Machine-learning estimates for materials that may not exist (not first-principles results)

crystal, space group, functional, remark, result
tetragonal Ir7Sb2Y (1 1 2) surface, I4/mmm, ML-RPBE, -, adsorption energy of CO by RPBE -2.34 eV
pentatantalum trisilicide (110) on top of boron suboxide (10-11), -, ML-r²SCAN+rVV10 with HSE06 band edges, this method failed a lab check, electron barrier 1.02 eV
rhombohedral BaBiBrTe2 (01-15) surface, R3m, ML-r²SCAN, -, ionization energy 5.05 eV
amorphous Hf1O1.71N0.19 on Ge7Sn, -, ML-r²SCAN with hybrid band edges, a learned potential made the glass; this method failed a lab check, electron barrier 2.83 eV